Al alloyed with N (T = 500 K)
functional: ML-r²SCAN
ΔG_seg (bulk → GB): -0.37 eV

In0.75Al0.25As0.875Sb0.125/Al0.5625Ga0.4375As0.375Sb0.625 heterostructure, strained to InP (001)
functional: ML-HSE06+SOC
remark: this method failed a lab check
VBO (first layer relative to the second layer): -0.17 eV

orthorhombic Ca6ZnAl5 intermetallic (Cmmm)
functional: ML-r²SCAN
shear modulus: 28.0 GPa

hexagonal ScZnV intermetallic (P6_3/mmc)
functional: ML-r²SCAN
room-temperature resistivity: 90 μΩ·cm

HfZn2 contact on α-Ga2O3(0001)
functional: ML-r2SCAN with HSE06 band edges
remark: this method failed a lab check
Schottky barrier height for electrons: 0.13 eV

orthorhombic MgAlVSe4 (magnesium aluminum vanadium selenide) (Imma)
functional: ML-r²SCAN
conduction-band effective mass: 1.07 m0

monolayer ZrS3 on PdTe2
functional: ML-r2SCAN+rVV10
ideal work of separation (unrelaxed): 0.29 J/m^2

monolayer HfS2 on NbN(100)
functional: ML-r2SCAN+rVV10
ideal work of separation (unrelaxed): 1.54 J/m^2

bilayer BiS
functional: ML-r2SCAN+rVV10
remark: this method failed a lab check
work of separation W_sep: 0.358 J/m^2

orthorhombic NiGaS2F (Pmn2_1)
functional: ML-r2SCAN+rVV10
estimated band gap: 1.13 eV

orthorhombic Sc4Si3AsAu4 (Pmm2)
functional: ML-r²SCAN
room-temperature resistivity: 50 μΩ·cm

amorphous Zr54Pb29Al12Si5 oxynitride with 45% N
functional: ML-r2SCAN with HSE06's shift
remark: a learned potential made the glass; this method failed a lab check
estimated Tauc optical gap: 2.83 eV

tetragonal Ti2VZnC (titanium vanadium zinc carbide) (P4/mmm)
functional: ML-r²SCAN
estimated band gap: 0.00 eV

WS2 monolayer supported on Zr(0001)
functional: ML-r2SCAN+rVV10
ideal work of separation (unrelaxed): 2.49 J/m^2

h-BN monolayer supported on Ni(111)
functional: ML-r2SCAN+rVV10
ideal work of separation (unrelaxed): 0.79 J/m^2

Si0.32Ca0.28B0.26La0.14O1.303N0.145 glass
functional: ML-r2SCAN+rVV10
remark: a learned potential made the glass
density (d): 3.32 g/cm^3

30.5Ga2O3-47.3SrO-12.2Al2O3-9.9In2O3 glass (mol%)
functional: ML-r2SCAN+rVV10
remark: a learned potential made the glass
formation energy per atom (E_form): -2.53 eV/atom

Lu4CoNi3GeAs7 (P63mc)
functional: ML-r²SCAN
bare plasma frequency ωpl: 2.74 eV

trigonal NaEr2CH2 (P-3m1)
functional: ML-r2SCAN+rVV10
remark: 4f levels left out
estimated band gap: 0.00 eV

tetragonal Sr4IrPt intermetallic (P4/mmm)
functional: ML-r²SCAN
bare plasma frequency ωpl: 2.59 eV

Co(0001) on HfSiO4(100) (zircon structure)
functional: ML-r2SCAN+rVV10 with HSE06 band edges
Schottky barrier height for electrons: 2.77 eV

orthorhombic Nb2Ge3 (niobium germanide) (Pmmn), (113) surface plane
functional: ML-r²SCAN
specific surface energy: 1.47 J/m^2

monoclinic Be2Ce2Te5 (beryllium cerium telluride) (C2), (201) surface plane
functional: ML-RPBE
adsorption energy of atomic nitrogen at the GGA-RPBE level: 0.14 eV

NaCl (Pm-3m)
functional: ML-r2SCAN+rVV10
heat of formation: -1.98 eV/atom

cubic Zr2HfN4 (zirconium hafnium nitride) (Fd-3m)
functional: ML-r²SCAN
heat of formation: -1.79 eV/atom

Ti3Al2V (P-3m1)
functional: ML-r²SCAN
heat of formation: -0.31 eV/atom

hexagonal CaAuSb (calcium gold antimonide) (P6_3/mmc), neutral Au vacancy, gold chemical potential at its upper limit
functional: ML-r²SCAN
formation enthalpy: 0.40 eV

Nb$_{0.75}$Zr$_{0.16}$B$_{0.09}$O$_{0.93}$N$_{0.93}$ glass
functional: ML-r2SCAN+rVV10
remark: a learned potential made the glass
formation energy per atom (E_form): -2.05 eV/atom

monoclinic Sc3Ta3Mo2S16 (scandium tantalum molybdenum sulfide) (P2_1/m), (10-1) surface plane
functional: ML-r2SCAN+rVV10
E_vac − EF: 5.82 eV

Ta$_{0.56}$Si$_{0.44}$O$_{1.72}$N$_{0.38}$ glass
functional: an ML model of a learned potential
mass per unit volume: 5.18 g/cm^3

Cu2CdSiSeS3 (Cm), Co on S's site
functional: ML-r2SCAN with HSE06 band edges
remark: further charges may be stable
acceptor ionization energy (0/1-): 1.56 eV

orthorhombic Hf3In2Mo3Pt intermetallic (Cmmm)
functional: ML-r²SCAN
shear modulus: 66 GPa